Estimated by a model fitted to DFT

{"compound": "GaAs", "system": "complex of a vacancy on the arsenic sublattice and sodium in an interstitial position", "method": "estimated HSE06", "binding energy (positive if they attract) (v_As(-1) + Na_i(+1) + e⁻ → v_As–Na_i(-1)) [eV]": 0.94}
{"compound": "theta-Al₂O₃", "system": "complex of a rhenium-on-aluminum substitution and a zinc-on-aluminum substitution", "method": "surrogate HSE06", "remark": "shallow levels aren't counted", "transition level above valence band (+1/0) [eV]": 2.85}